Estimates for ideal, clean interfaces

orthorhombic perovskite BaTiO₃(100) on a cubic PbSe(100) substrate | estimated r²SCAN+rVV10 | work of separation: 0.58 J/m²
orthorhombic Cu₃Sn(100) on a hexagonal Nb₂GaC(0001) substrate | estimated r²SCAN+rVV10 | work of separation: 3.79 J/m²
tetragonal AlInAs₂(001) [zincblende (100)] on an orthorhombic LaAsTe(001) substrate | estimated r²SCAN+rVV10 | work of separation: 0.84 J/m²
B2 NdHg(111) on a trigonal Cs₂PtC₂(112̄0) substrate | estimated r²SCAN+rVV10 (remark: this method failed a lab check: work of separation) | work of separation: 1.06 J/m²
tetragonal Ni₃P(110) on a hexagonal Tb(101̄0) substrate | estimated r²SCAN+rVV10 | work of separation: 3.38 J/m²
P-62m TaN(10-11) on P63/mcm Ti5Si3(10-10) | estimated r²SCAN+rVV10 | work of separation: 4 J/m²
Pnma MoGe2(101) on Pnma IrGe(011) | estimated r²SCAN+rVV10 | work of separation: 3.19 J/m²
orthorhombic NiGe(011) on a tetragonal MoO₂(100) substrate | estimated r²SCAN+rVV10 | work of separation: 1.01 J/m²
C2/m Nb2Se(001) on Pm-3m LuPd(110) | estimated r²SCAN+rVV10 | work of separation: 1.72 J/m²
tetragonal Zr₅Te₄(110) on an orthorhombic Li₂PdO₂(001) substrate | estimated r²SCAN+rVV10 (remark: this method failed a lab check: work of separation) | work of separation: 0.98 J/m²
orthorhombic BaAg₂(121) on a NaCl-type InTe(110) substrate | estimated r²SCAN+rVV10 | work of separation: 1.27 J/m²
cubic LaCd(110) on a CrSi2-type NbGe₂(101̄0) substrate | estimated r²SCAN+rVV10 | work of separation: 2.58 J/m²
D03-ordered Fe₃Al(100) on a tetragonal SrNb₄O₆(001) substrate | estimated r²SCAN+rVV10 | work of separation: 2.78 J/m²
cubic Ca(110) on a cubic LaRu₂(110) substrate | estimated r²SCAN+rVV10 | work of separation: 2.19 J/m²
γ-Ni(110) on a hexagonal ScTe(101̄3) substrate | estimated r²SCAN+rVV10 | work of separation: 3.18 J/m²
tetragonal Pt₂Si(101) on an orthorhombic Zr₃AlN(021) substrate | estimated r²SCAN+rVV10 | work of separation: 4.01 J/m²
Ti(0001) on HfSi(210) (FeB structure) | estimated r²SCAN+rVV10 (remark: this method has passed no lab check, and failed one on pairs that react) | work of separation: 3.85 J/m²
F-43m ZnSe(110) on Fd-3m Ge(111) | estimated r²SCAN+rVV10 | work of separation: 0.87 J/m²
cubic LaMg(100) on a cubic Na₂Se(110) substrate | estimated r²SCAN+rVV10 (remark: this method failed a lab check: work of separation) | work of separation: 0.7 J/m²
Fe(110) on LiF(110) (rock salt structure) | estimated r²SCAN+rVV10 (remark: this method failed a lab check: a work of adhesion's change between two substrates) | work of separation: 0.93 J/m²
Pmmn Cu3Al(100) on Fm-3m VH2(111) | estimated r²SCAN+rVV10 | work of separation: 2.21 J/m²
P63/mmc Ti(10-11) on Pna21 CdP2(100) | estimated r²SCAN+rVV10 (remark: this method failed a lab check: work of separation) | work of separation: 2.54 J/m²
cubic ScAl₃(100) on a cubic SrHg(100) substrate | estimated r²SCAN+rVV10 | work of separation: 2.11 J/m²
P21/m PbTi3O7(100) on Cmc21 K2Se3(100) | estimated r²SCAN+rVV10 | work of separation: 0.57 J/m²
hexagonal Mo₂GaC(0001) on a trigonal HfS₂(0001) substrate | estimated r²SCAN+rVV10 (remark: this method failed a lab check: work of separation) | work of separation: 1.98 J/m²
tetragonal Mo₂B(211) on a cubic YP(100) substrate | estimated r²SCAN+rVV10 | work of separation: 2.57 J/m²
cubic LaSe(100) on a hexagonal Re(101̄0) substrate | estimated r²SCAN+rVV10 | work of separation: 2.67 J/m²
NaCl-type HgPo(100) on a tetragonal V₈N(100) substrate | estimated r²SCAN+rVV10 | work of separation: 2.85 J/m²
cubic Pd₃Sn(111) on a cubic SiGe(110) substrate | estimated r²SCAN+rVV10 (remark: this method failed a lab check: work of separation) | work of separation: 2.41 J/m²
hexagonal YCu₅(112̄1) on a hexagonal Nb₂AlC(0001) substrate | estimated r²SCAN+rVV10 | work of separation: 3.92 J/m²
orthorhombic Ca₂Ge(001) on a wurtzite-derived Mg₂PN₃(100) substrate | estimated r²SCAN+rVV10 | work of separation: 1.02 J/m²
orthorhombic Ru₂Si(100) on a cubic Ir(100) substrate | estimated r²SCAN+rVV10 | work of separation: 5.68 J/m²